Predictions of a model fitted to DFT:

At the ML-r2SCAN level, Ba12In3Os6O20 (P-31m) (remark: without LO-TO splitting) shows a highest optical phonon frequency at Γ of 734 cm^-1.
According to ML-r2SCAN, Ca2Mg4Fe6Te9O3 (P-4m2, #115) (remark: without LO-TO splitting) has a highest optical phonon frequency at Γ of 481 cm^-1.
At the ML-HSE06 level, HfO(CO3) (P21/c, #14) (remark: without LO-TO splitting) shows a highest optical phonon frequency at Γ of 1702 cm^-1.
At the ML-HSEsol level, the barium lead sulfide BaPb3S4 (Cmmm, #65) (remark: without LO-TO splitting) shows a highest optical phonon frequency at Γ of 222 cm^-1.
According to ML-r2SCAN, YCoAl4 (P-3) (remark: without LO-TO splitting) has a highest optical phonon frequency at Γ of 386 cm^-1.
At the ML-r²SCAN+U level, the barium manganese tin chloride BaMnSnCl6 (P3, #143) (remark: without LO-TO splitting) shows a highest optical phonon frequency at Γ of 258 cm^-1.
According to ML-r²SCAN+rVV10, Ho2Lu2Se3S3 (P21, #4) (remark: without LO-TO splitting) has a highest optical phonon frequency at Γ of 304 cm^-1.
According to ML-r²SCAN+U, FeWO4Cl (P4/nmm) (remark: without LO-TO splitting) has a highest optical phonon frequency at Γ of 1018 cm^-1.
At the ML-r2SCAN level, the cesium cadmium oxide Cs14Cd2O9 (P-3, #147) (remark: without LO-TO splitting) shows a highest optical phonon frequency at Γ of 436 cm^-1.
According to ML-r2SCAN, intermetallic ReGa2 (P4/mmm, #123) (remark: without LO-TO splitting) has a highest optical phonon frequency at Γ of 273 cm^-1.
According to ML-HSEsol, Sr4SbCl5 (Immm, #71) (remark: without LO-TO splitting) has a highest optical phonon frequency at Γ of 215 cm^-1.
According to ML-r2SCAN, the sodium hafnium oxide Na4Hf5O12 (P-3m1, #164) (remark: without LO-TO splitting) has a highest optical phonon frequency at Γ of 832 cm^-1.
At the ML-r²SCAN+rVV10 level, Rb2In2SiSe6 (Cc, #9) (remark: without LO-TO splitting) shows a highest optical phonon frequency at Γ of 441 cm^-1.
At the ML-r²SCAN+U level, Fe(TeO3)S (P21/c, #14) (remark: without LO-TO splitting) shows a highest optical phonon frequency at Γ of 846 cm^-1.
According to ML-r2SCAN, the scandium copper antimonide ScCuSb (F-43m, #216) (remark: without LO-TO splitting) has a highest optical phonon frequency at Γ of 205 cm^-1.
At the ML-r2SCAN level, Cd2Nb2O7 (cadmium pyroniobate) (Ima2, #46) (remark: without LO-TO splitting) shows a highest optical phonon frequency at Γ of 882 cm^-1.
At the ML-r2SCAN level, Ba2PtZn (I4/m) (remark: without LO-TO splitting) shows a highest optical phonon frequency at Γ of 161 cm^-1.
According to ML-r²SCAN+U, the copper scandium gallium oxide CuSc2GaO6 (P212121, #19) (remark: without LO-TO splitting) has a highest optical phonon frequency at Γ of 687 cm^-1.
At the ML-r2SCAN level, the rubidium potassium gallium fluoride RbKGa2F8 (I-4, #82) (remark: without LO-TO splitting) shows a highest optical phonon frequency at Γ of 611 cm^-1.
According to ML-r²SCAN+rVV10, the lanthanum silver telluride La5AgTe8 (I-4, #82) (remark: without LO-TO splitting) has a highest optical phonon frequency at Γ of 142 cm^-1.
At the ML-r²SCAN+rVV10 level, KAlHfSiN4 (P21/m, #11) (remark: without LO-TO splitting) shows a highest optical phonon frequency at Γ of 925 cm^-1.
At the ML-HSE06 level, Y2Nb2SiO10 (P21/c, #14) (remark: without LO-TO splitting) shows a highest optical phonon frequency at Γ of 1008 cm^-1.
At the ML-HSE06 level, Ba3NiGe2O8 (P-3m1) (remark: without LO-TO splitting) shows a highest optical phonon frequency at Γ of 840 cm^-1.
According to ML-r2SCAN, intermetallic Ti3Co5RePt (P4/mmm, #123) (remark: without LO-TO splitting) has a highest optical phonon frequency at Γ of 314 cm^-1.